{"compound": "tetragonal MgZn4O5", "space_group": "I-4m2", "system": "Zn self-interstitial (Zn(i))", "method": "ML-r²SCAN with HSE06 band edges", "remark": "further charges may be stable", "transition level above valence band (+1/0) [eV]": 2.85}
{"compound": "rhombohedral Sc4Nb6Zn5Hg5", "space_group": "R-3m", "system": "(10-11) facet", "method": "ML-r2SCAN meta-GGA", "work function [eV]": 3.97}